Approximate values: calculated results with some random noise added.

The value we adopt for the approximate hybrid DFT (HSE06) E(dopant in In₀.₂₅Ga₀.₇₅As) − E(dopant in GaAs) of interstitial Cu at the In₀.₂₅Ga₀.₇₅As/GaAs(001) interface (1.56×10¹⁴ atoms/cm²) is -0.11 eV.
Going by approximate hybrid DFT (HSE06), the E(impurity in Si₀.₇₅Ge₀.₂₅) − E(impurity in Si) for Mg in place of Ge or Si at the interface of Si0.75Ge0.25 on Si(110) (1.19×10¹⁴ per cm²) (remark: another sort of site lies lower; the alloy is an ordered stand-in) should be about -0.31 eV.
In approximate hybrid DFT (HSE06), the E(dopant in Al₀.₂₅Ga₀.₇₅As) − E(dopant in GaAs) associated with the Cd-for-Al or Cd-for-Ga substitution at the heterointerface of Al₀.₂₅Ga₀.₇₅As on (001)-oriented GaAs (1.56×10¹⁴ atoms/cm²) is about 0.0 eV.
If approximate DFT (r2SCAN) is used for the Mn-for-Al or Mn-for-Ga substitution at the heterointerface of Al₀.₂₅Ga₀.₇₅As on (001)-oriented GaAs (1.56×10¹⁴ atoms/cm²), the resulting E(dopant in Al₀.₂₅Ga₀.₇₅As) − E(dopant in GaAs) is 0.1 eV.
